Estimates, from a fitted model

ML-estimated bandgap [electron-volts]
Ca3GeF2O4 = 5.89
RbZnP0.3Sb0.7S4 = 2.61
Lu2Ru1.95Ta0.05O7 = 0.66
Cs2LiIrS6N6 = 2.26
NaBi3O5 = 2.74
SrZn0.9Cu0.1SO = 2.71
Ba2V4(TeS6)3 = 1.40
Ca0.1Eu0.9Zn2Sb2 (space group P-3m1) = 0.46